Surrogate-model predictions

[estimated HSE] theta-Al2O3, Cl substitutional on O adjacent to a Li substitutional on Al: binding energy for (Cl_O–Li_Al) (q = +2) from Cl_O (q = +1) + Li_Al (q = +1) (positive if bound) = 1.32 eV
[ML-estimated HSE] ferroelectric orthorhombic HfO2, Be substitutional on Hf adjacent to a La substitutional on Hf (remark: shallow levels aren't counted): (+/0) charge transition level above the VBM = 0.75 eV
[ML-HSE] wurtzite ZnO in P63mc, Ga substitutional on O adjacent to a H interstitial (remark: shallow levels aren't counted): (2+/0) charge transition level above the VBM = 1.18 eV
[ML-estimated HSE] 4H-SiC in P63mc, Ca on Si's site next to S on C's site (remark: shallow levels aren't counted): (+/0) charge transition level above the VBM = 0.62 eV